Calculated results with some random noise added

{"formula": "4H-silicon carbide", "case": "C-on-Si antisite complexed with a vacancy on the Si sublattice", "xc": "approximate HSE", "remark": "C_Si–v_Si can rearrange into a lower defect", "double acceptor level (-2/-1) above Ev [eV]": 2.33}